ML-r2SCAN+rVV10 gives AgNpBr$_{6}$ (C2/m) an electron effective mass m* of 3.7 mₑ.
ML-r2SCAN+rVV10 gives the neutral Hf vacancy in Na$_{2}$HfSe$_{3}$ (C2/m) (Hf-rich regime) a defect formation enthalpy ΔH$_{f}$ of 7.83 eV.
ML-r2SCAN with HSE06 band edges gives CuS on top of AlGaAs$_{2}$(001) (remark: this method failed a lab check) a Schottky barrier Φ$_{n}$ of 1.07 eV.
ML-r2SCAN+rVV10 with HSE06 band edges gives CuAl(11$\bar{2}$)/HfO$_{2}$(010) (Pbca) (remark: this method failed a lab check) a Schottky barrier Φ$_{n}$ of 1.20 eV.